- calcium chromium oxide Ca2CrO3 (P-1, #2), at T = 300 K: ML-r2SCAN meta-GGA lattice thermal conductivity κ_pure of isotopically pure material 8 W/mK
- non-crystalline ZrO2–WO3–Ta2O5 (64.1 mol% ZrO2, 25.4 mol% WO3, 10.5 mol% Ta2O5): ML-r²SCAN+rVV10 (remark: a learned potential made the glass) formation energy per atom (E_form) -3.1 eV per atom
- rubidium barium tantalum sulfide RbBaTaS4 (Pnma, #62), (210) facet, from the bulk band edges: ML-HSE06 hybrid DFT E_vac − E_VBM 6.2 eV
- potassium cadmium antimonide KCdSb (P4/nmm, #129), germanium-on-antimony substitution (Ge(Sb)), at the defect's most favorable μ limit: ML-r²SCAN+rVV10 with HSE06 band edges (remark: further charges may be stable) defect formation enthalpy with the Fermi energy at midgap 0.6 eV
- Sn2B2Ir6Ru (Pmmn, #59): ML-r2SCAN meta-GGA formation energy from the elements -0.2 eV per atom
- TaPd2Ir (I4/mmm), (112) surface: ML-RPBE CO adsorption energy (RPBE) -1.6 eV
- Ac3Pt2Al4 intermetallic (Pm, #6): ML-r2SCAN meta-GGA predicted E_gap 0.0 eV
- amorphous Si54Tm31Ti15 oxynitride with 31% N: an ML model of a learned potential mass density (ρ) 4.2 g/cm^3